Learned estimates of DFT results for possibly hypothetical materials (not simulated directly)

When crystalline Hf3TaN4 on a-HfO2, interfacial oxygen 4.5 nm⁻² is calculated with ML-r2SCAN (remark: a learned potential made the glass; this method failed a lab check), the WF_eff is 3.97 eV.
When crystalline RuTi on amorphous ZrO2 with 7 O/nm² between them is calculated with ML-r2SCAN (remark: a learned potential made the glass; this method failed a lab check), the WF_eff is 3.90 eV.